Estimates from a network trained on simulations:

ML-r²SCAN+rVV10 gives two-layer V2NiSe4 (remark: this method failed a lab check) an interfacial work of separation of 0.375 J/m^2.
ML-r²SCAN+rVV10 with HSE06 band edges predicts that P4_2/mnm MoO2(001)/Cmcm InPO4(011) (remark: this method failed a lab check) has a Schottky barrier to the conduction band of 1.34 eV.
ML-HSE06 predicts that Ra2YNbO6 (Fm-3m) has a predicted band gap E_g of 4.47 eV.
ML-r²SCAN predicts that a largely disordered BePt gate electrode on SiO2 (remark: a learned potential made the glass; this method failed a lab check) has an EWF of 4.45 eV.
ML-HSE06 + SOC gives GaAs0.4375Sb0.5625/Al0.25Ga0.75Sb on InP(001) (remark: this method failed a lab check) a conduction band discontinuity ΔE_c (positive if higher in Al0.25Ga0.75Sb) of 0.39 eV.
ML-r²SCAN+D3 predicts that amorphous gallium-arsenic-sulfur (5 at.% Ga, 15 at.% As and 80 at.% S) (remark: a learned potential made the glass) has an energy of formation of -0.03 eV per atom.
ML-r²SCAN+U and HSE06 gives Ce3Mn3(TeO6)(PO4)2 (P321) a high-frequency dielectric constant of 3.48.
ML-r²SCAN gives PtSi64 (R-3m) (at 300 K) a κ_lat without phonon-isotope scattering of 10.6 W/mK.
ML-HSE06 + SOC gives In0.5Ga0.5As0.9375Sb0.0625/Hg0.25Mg0.75S0.3125Se0.6875 on InP(001) (remark: this method failed a lab check) a valence band discontinuity ΔE_v (positive if higher in In0.5Ga0.5As0.9375Sb0.0625) of 1.37 eV.
ML-RPBE gives a Hf5TiC6(01-14) slab (P-3m1) a H adsorption energy (RPBE) of -0.54 eV.
ML-r²SCAN predicts that BaCa6SnSe8 (Pm) has a r2SCAN electronic dielectric constant of 6.03.
ML-r²SCAN gives N-terminated diamond(111) contacted by Rh2P an interfacial energy σ of 4.87 J/m^2.